Estimates, from a fitted model

Columns: ML-estimated band gap [eV]; ML-estimated melting point [kelvins]; ML-estimated modulus of elasticity [GPa]; ML-estimated formation enthalpy [eV/atom]
EuAl2Se4 2.78 1477 52 -1.51
HoZnO3 4.05 1895 160 -2.81
Ag2Mo0.1S0.9O4 3.59 894 28 -1.07
K4(NbSe5)3 1.57 904 24 -0.84
In4Sb3S10 1.72 997 43 -0.52
Ga4GeTe7 1.09 962 40 -0.43
Zn3P1.4Nb0.6S8 2.63 1180 51 -0.75
Hf0.08Zr0.92S3 2.02 1538 65 -1.59